| formula | space group | case | theory | remark | formation energy with Fermi level at valence band top (charge +2) [eV] |
|---|---|---|---|---|---|
| FeAlN2 | Pmc21 | N on Al's site, in the growth that favours it most | ML-r2SCAN with HSE06 band edges | further charges may be stable | 4.9 |
| tetragonal K7CuTa8O24 | P4mm | missing tantalum atom (v_Ta), under the most favorable growth conditions for the defect | ML-r2SCAN with HSE06 band edges | further charges may be stable | 3.9 |
| orthorhombic ScNbO4 | Pnc2 | tantalum incorporated on the scandium sublattice (Ta_Sc), under the most favorable growth conditions for the defect | ML-r2SCAN with HSE06 band edges | further charges may be stable | -6.9 |
| CsK2Al6P3Se6 | P1 | K vacancy, in the growth that favours it most | ML-r2SCAN+rVV10 with HSE06 band edges | further charges may be stable | 0.9 |
| monoclinic Bi3SbSe6 | P21/m | missing bismuth atom (v_Bi), under the most favorable growth conditions for the defect | ML-r2SCAN+rVV10 with HSE06 band edges | further charges may be stable | 0.5 |
| monoclinic Zn2CdTe3 | Cc | antisite zinc on the cadmium sublattice (Zn_Cd), under the most favorable growth conditions for the defect | ML-r2SCAN+rVV10 with HSE06 band edges | further charges may be stable | 1.2 |
| monoclinic SiO2 | P21/c | missing silicon atom (v_Si), under the most favorable growth conditions for the defect | ML-r2SCAN with HSE06 band edges | further charges may be stable | 4.3 |
| tetragonal N2FeO4 | P4122 | antisite iron on the nitrogen sublattice (Fe_N), under the most favorable growth conditions for the defect | ML-r2SCAN with HSE06 band edges | further charges may be stable | 0.7 |
| BaMoTeO5F2 | P21/c | Mo on Te's site, in the growth that favours it most | ML-r2SCAN with HSE06 band edges | further charges may be stable | -2.9 |
| orthorhombic NiCd3Se4 | Pmn21 | missing cadmium atom (v_Cd), under the most favorable growth conditions for the defect | ML-r2SCAN+rVV10 with HSE06 band edges | further charges may be stable | 1.5 |
| triclinic Li3GaIn2Se6 | P1 | missing selenium atom (v_Se), under the most favorable growth conditions for the defect | ML-r2SCAN with HSE06 band edges | further charges may be stable | -0.5 |
| orthorhombic Sc2SeS2 | Immm | zirconium incorporated on the scandium sublattice (Zr_Sc), under the most favorable growth conditions for the defect | ML-r2SCAN with HSE06 band edges | further charges may be stable | -1.1 |